Estimated by a model fitted to DFT

| crystal | method | remark | work of separation [J/m²] |
|---|---|---|---|
| Fm-3m Al (100)/P-3m1 MgO2H2 (0001) | ML-predicted r2SCAN+rVV10 | this method failed a lab check: work of separation | 0.3 |
| R-3m Y2C (10-14)/Pm-3m HoTl (100) | ML-predicted r2SCAN+rVV10 | - | 2.2 |
| P63/mmc Ti3SiC2 (0001)/I4/mmm La2BiO2 (103) | ML-predicted r2SCAN+rVV10 | - | 2.5 |
| I-42d CuPN2 (101)/F-43m BP (100) | ML-predicted r2SCAN+rVV10 | - | 3.6 |
| P63/mmc Re (10-10)/I4/mmm TiGa3 (001) | ML-predicted r2SCAN+rVV10 | - | 4.4 |
| C2/m CoGe (110)/Im-3m Ta (110) | ML-predicted r2SCAN+rVV10 | - | 4.7 |
| I41/amd Mo2N (001)/Fm-3m Fe3Si (110) | ML-predicted r2SCAN+rVV10 | - | 3.7 |
| P63/mmc Ti(0001) on P6/mmm VB2(10-11) | ML-predicted r2SCAN+rVV10 | - | 5.2 |
| I4/m Zr5Te4 (100)/Pnma SrRuO3 (100) | ML-predicted r2SCAN+rVV10 | - | 2 |
| Im-3m Na (110)/Fm-3m LaTe (100) | ML-predicted r2SCAN+rVV10 | - | 0.4 |
| P4/mmm FePd(101) on R-3m PdCoO2(01-15) | ML-predicted r2SCAN+rVV10 | - | 2.9 |
| I41/a SrAu2O4(110) on Amm2 BaTiO3(010) | ML-predicted r2SCAN+rVV10 | - | 1.5 |
| I-42m V3S(101) on I4/mcm W2B(211) | ML-predicted r2SCAN+rVV10 | - | 4.6 |
| R-3m RbLuSe2 (0001)/R-3m NaN3 (01-12) | ML-predicted r2SCAN+rVV10 | - | 0.2 |
| Pd (111) on top of MgCO3 (10−14) (calcite type) | ML-predicted r2SCAN+rVV10 | this method failed a lab check: a work of adhesion's change between two substrates | 0.7 |
| Pmn21 Ag3AsS4 (110)/Pmn21 AgCd2GaS4 (110) | ML-predicted r2SCAN+rVV10 | - | 0.7 |
| I4/mmm WSi2 (110)/P63/mmc Ti2GaN (0001) | ML-predicted r2SCAN+rVV10 | - | 5.2 |
| Fm-3m Cs2TeBr6 (111)/P63/mmc BN (0001) | ML-predicted r2SCAN+rVV10 | - | 0.2 |
| Fm-3m Ni (111)/P4/nmm BaHfN2 (001) | ML-predicted r2SCAN+rVV10 | this method failed a lab check: work of separation | 1.1 |
| Sn (100) on top of TiAl-terminated Ti3AlN (001) (antiperovskite type) | ML-predicted r2SCAN+rVV10 | this method has passed no lab check, and failed one on pairs that react | 2.2 |
| R-3m Y2C (10-14)/P63/mmc Sr (0001) | ML-predicted r2SCAN+rVV10 | - | 1.1 |
| I4/mcm CoSn2(110) on I4/mmm MoSi2(001) | ML-predicted r2SCAN+rVV10 | - | 2.4 |
| Pnma Ni2Si(101) on Pnma IrGe(101) | ML-predicted r2SCAN+rVV10 | - | 4.1 |
| Pm-3m MgAu (100)/Pm-3m NbO (100) | ML-predicted r2SCAN+rVV10 | - | 2.7 |
| I4/mmm Sr4As2O (101)/P41212 SiO2 (101) | ML-predicted r2SCAN+rVV10 | - | 2.5 |
| Fm-3m CaO (100)/P-31m CdAs2O6 (10-12) | ML-predicted r2SCAN+rVV10 | - | 1.1 |
| Pm-3n Nb3Sn (110)/Pnma Ca2GeO4 (010) | ML-predicted r2SCAN+rVV10 | this method failed a lab check: work of separation | 1.5 |
| P63/mmc PdTe (10-11)/Fm-3m Ag (100) | ML-predicted r2SCAN+rVV10 | - | 1.4 |
| P41212 Ti5Si4 (001)/P6/mmm VB2 (10-12) | ML-predicted r2SCAN+rVV10 | - | 4.1 |
| P6322 Ni3N (0001)/Fd-3m YPt2 (111) | ML-predicted r2SCAN+rVV10 | - | 3.9 |
| Pm-3m BaMoO3(100) on Pnnm InS(100) | ML-predicted r2SCAN+rVV10 | this method failed a lab check: work of separation | 1 |
| Cmcm FeAl6 (001)/P63mc CdSe (10-10) | ML-predicted r2SCAN+rVV10 | this method failed a lab check: work of separation | 1.1 |